Estimates from a network trained on simulations for possibly hypothetical materials.

1. triclinic CrVMoO7(010) [P-1], from the bulk band edges: ML-HSE valence band maximum below the vacuum level 7.89 eV
2. rhombohedral SiB2CS2 [R-3m]: ML-r2SCAN+rVV10 (remark: without LO-TO splitting) ω_max(Γ) 1104 1/cm
3. cubic NbIr2(100) [Fd-3m]: ML-RPBE RPBE adsorption energy of H -0.57 eV
4. Pnma HfSi(110)/R-3m Ba3As2O8(0001) stack: ML-r2SCAN+rVV10 (remark: this method failed a lab check) ideal work of separation (W_sep) 0.84 J/m²
5. Cu2HgGeS4 [I-42m], La on Ge's site, in the growth that favours it most: ML-r2SCAN with HSE06 band edges (remark: further charges may be stable) midgap formation energy 2.57 eV
6. amorphous Te34Si33Pb33 oxide: ML-r²SCAN (remark: a learned potential made the glass) DC dielectric constant 14.5
7. trigonal Sr16Ti4Cu3Ag9 [P3m1]: ML-r²SCAN shear modulus μ 11.2 GPa
8. rhombohedral RbAsF6 [R-3]: ML-r²SCAN static dielectric constant ε_0 4.64
9. TaTiInPt2S10 [P2/c]: ML-r²SCAN clamped-ion permittivity ε_∞ computed with the r2SCAN functional 11.3
10. amorphous Zn-In-Hf-Sn-O (cation ratio Zn:In:Hf:Sn = 73:15:8:4): ML-r2SCAN+rVV10 (remark: a learned potential made the glass) material density 6.34 g/cm3
11. Ag7Sn6F31 [R-3]: ML-PBE0 estimated bandgap 4.01 eV
12. Fm-3m BaF2(111) on top of Pnma La2TiO5(001): ML-r2SCAN+rVV10 with HSE06 band edges valence band offset of BaF2 with respect to La2TiO5 -2.81 eV